Ge₀.₈₇₅Sn₀.₁₂₅/Si₀.₂₈₁₂₅Ge₀.₇₁₈₇₅ (substrate: Si₀.₅Ge₀.₅(001))
functional: ML-HSE06+SOC
remark: this method failed a lab check
electron barrier from the first layer into the second: 0.0 eV

Si₀.₀₉₃₇₅Ge₀.₉₀₆₂₅/Si₀.₈₇₅Sn₀.₁₂₅ (substrate: Ge(110))
functional: ML-HSE06+SOC
remark: this method failed a lab check
electron barrier from the first layer into the second: -0.3 eV

ZnO/Mg0.25Zn0.75O on GaN(10−10)
functional: ML-HSE06+SOC
remark: this method failed a lab check
electron barrier from the first layer into the second: 0.3 eV

Al₀.₃₇₅Ga₀.₆₂₅As₀.₄₃₇₅P₀.₅₆₂₅/Al₀.₃₇₅Ga₀.₆₂₅As (substrate: Ge(110))
functional: ML-HSE06+SOC
remark: this method failed a lab check
electron barrier from the first layer into the second: 0.1 eV

AlP₀.₂₅Sb₀.₇₅/In₀.₈₁₂₅Ga₀.₁₈₇₅As (substrate: GaP₀.₃₇₅Sb₀.₆₂₅(001))
functional: ML-HSE06+SOC
remark: this method failed a lab check
electron barrier from the first layer into the second: -0.9 eV

Cd₀.₃₁₂₅Mg₀.₆₈₇₅S/Zn₀.₈₁₂₅Cd₀.₁₈₇₅Se (substrate: In₀.₆₈₇₅Ga₀.₃₁₂₅P(001))
functional: ML-HSE06+SOC
remark: this method failed a lab check
electron barrier from the first layer into the second: -0.3 eV

MgSe₀.₈₁₂₅Te₀.₁₈₇₅/In₀.₆₈₇₅Ga₀.₃₁₂₅P₀.₅₆₂₅Sb₀.₄₃₇₅ (substrate: In₀.₈₁₂₅Al₀.₁₈₇₅P(001))
functional: ML-HSE06+SOC
remark: this method failed a lab check
electron barrier from the first layer into the second: -0.6 eV

In₀.₂₅Al₀.₇₅As₀.₉₃₇₅P₀.₀₆₂₅/Al₀.₃₇₅Ga₀.₆₂₅As (substrate: GaAs(001))
functional: ML-HSE06+SOC
remark: this method failed a lab check
electron barrier from the first layer into the second: 0.1 eV

InP/GaAs₀.₉₃₇₅P₀.₀₆₂₅ (substrate: InP(001))
functional: ML-HSE06+SOC
remark: this method failed a lab check
electron barrier from the first layer into the second: -0.1 eV

Al₀.₁₈₇₅Ga₀.₈₁₂₅Sb/InAs₀.₀₆₂₅P₀.₉₃₇₅ (substrate: GaSb(001))
functional: ML-HSE06+SOC
remark: this method failed a lab check
electron barrier from the first layer into the second: -0.6 eV

In₀.₅Al₀.₅P/GaAs (substrate: GaP(001))
functional: ML-HSE06+SOC
remark: this method failed a lab check
electron barrier from the first layer into the second: 0.3 eV

InP/Zn₀.₃₁₂₅Mg₀.₆₈₇₅S₀.₂₅Se₀.₇₅ (substrate: InAs₀.₃₇₅P₀.₆₂₅(001))
functional: ML-HSE06+SOC
remark: this method failed a lab check
electron barrier from the first layer into the second: 0.7 eV